Estimates, from a fitted model

# ML-estimated second-order elastic constant C12 [GPa]; ML-estimated Debye temperature [K]
CaPd | 46.8 234
Mg3Cr6TeS2O18 | 68 475
W3Sb0.8Te6.2 | 38.5 155
Im-3m Al0.15V0.85 | 125 443
Mo0.9Fe0.1 | 154 438
Ag0.87Au0.13 | 96 220
AuAl3 | 74 322
Tm0.15Hf0.85O1.909 | 124 444
Cs6Na3Pr3SnCl20 | 12.0 179
Fd-3 Na3TlF6 | 27.5 297
TaS | 121 357
Ni0.41Pt0.59 | 182 304
Fd-3m Nb0.249Mo0.3228Ta0.4842Co1.944 | 175 415
KAlCu2 | 38.4 235
AgCdF3 | 58 249
Fe2.76Cr0.24Ge | 112 383
Ti0.81V0.19 | 92 303
Y8.23Cd4.77Pd | 41.6 229
GeC | 114 741
Bi6.59Mo3Se0.41 | 46.5 170